Predictions of a model fitted to DFT for possibly hypothetical materials (not first-principles results):

Cs2KYH6 (001) [P21/m, no. 11]
functional: ML-r2SCAN meta-GGA
IP: 3.9 eV

CZTS (001) [P-42c, no. 112]
functional: ML-r2SCAN meta-GGA
IP: 5.0 eV

K2SiS3 [Cmc21], (100) surface
functional: ML-r2SCAN meta-GGA
IP: 4.4 eV

BiCuCl4 (101) [I41/a, no. 88]
functional: ML-r2SCAN+D4
IP: 6.0 eV

Ba4Sc6O13 (111) [Iba2, no. 45]
functional: ML-r2SCAN meta-GGA
IP: 4.6 eV

ZnB12C2 (103) [Imma, no. 74]
functional: ML-r2SCAN meta-GGA
IP: 4.8 eV

SiAl2As3 (11-20) [P3m1, no. 156]
functional: ML-r2SCAN meta-GGA
IP: 5.3 eV

Li2ZrTeSe6 (110) [P21/c, no. 14]
functional: ML-r2SCAN meta-GGA
IP: 5.5 eV

Y36WMo5O72 (-113) [P-1, no. 2]
functional: ML-r2SCAN meta-GGA
IP: 5.9 eV

Mg2Nb2O7 [C2/m], (20-1) surface
functional: ML-r2SCAN meta-GGA
IP: 7.9 eV

Zn2SbAs2 (100) [P21/c, no. 14]
functional: ML-r2SCAN meta-GGA
IP: 4.6 eV

HgGa4As4S [R3m], (11-20) surface
functional: ML-r2SCAN+rVV10
IP: 5.4 eV